Estimates, from a fitted model

For each compound: ML-estimated band gap [eV]; ML-estimated mean atomic volume [Å³/atom]; ML-estimated coefficient of thermal conductivity [W/(m K)]; ML-estimated melting point [K]
Dy0.15Pr2.85ReO8 | 1.9, 13.74, 1.70, 1984
Tl2Te0.94S3O0.06 | 1.6, 27.8, 0.492, 682
K2 La2 Sb2 Te9 | 0.72, 35.3, 0.73, 1015
Mn0.8Co0.2O | 3.3, 10.94, 5.1, 1855
Mg2PdSe4 | 1.1, 22.7, 2.02, 1173
Ag2 Sn1 Te4 Zn1 | 0.78, 31.1, 1.17, 964
Y0.796Sc0.1871La0.0119Eu0.005PO4 | 7.3, 12.12, 6.0, 1861
Cr7 P1 S16 Zn3 | 1.4, 18.13, 2.45, 1539
B1 La1 O11 Sb2 Y2 | 4.3, 12.75, 2.11, 1853
Al2 H2 I10 O1 Sr2 | 4.1, 35.2, 0.491, 602
Ba3.84Ca0.16Ga4SnSe12 | 2.2, 29.1, 0.65, 1257
Gd3Sb3Ir3SeO18 | 2.5, 12.64, 3.43, 1608
Cs2SnI0.2Cl5.8 | 4.1, 31.4, 0.69, 791
Ag2HgS4Si0.08Sn0.92 | 1.5, 24.0, 0.54, 1089
K1 O9 Pr4 Sb1 | 4.2, 15.33, 1.40, 2078
K5 P3 Pd1 S12 | 2.0, 26.7, 1.11, 839
ZnAl4P4Se | 2.4, 20.9, 13.0, 2080
Ge1 Li2 S3 | 3.3, 20.2, 4.23, 1013
Be3As2 | 1.3, 14.31, 16.2, 1766
Ba2YIn0.9Dy0.1Te5 | 1.4, 35.5, 0.64, 1401
Li2.98Na0.02Sb | 1.5, 18.64, 3.11, 1247
Ba1 Ce2 Te4 | 1.4, 35.4, 0.78, 1723
Cu3 O4 Ta1 | 1.9, 12.34, 1.95, 1495
K0.7Cs0.3NdS2 | 3.6, 28.6, 2.16, 1775
As1 Nb2 Rb3 S11 | 2.0, 26.1, 0.89, 927
Ba2BrN | 1.9, 29.1, 1.22, 1394
La1 O3 Se3 Sm3 | 2.1, 20.8, 2.14, 1989
Ag8 Sn1 Te6 | 0.51, 26.1, 0.268, 1014
Au3 Pb2 Te2 | 0.54, 25.8, 3.42, 899
Cs1 Gd1 Se2 | 3.1, 32.8, 1.41, 1696
Zn0.84Mn0.16S | 3.5, 20.0, 4.80, 1637
LiB14Pt | 1.8, 8.13, 25.0, 2046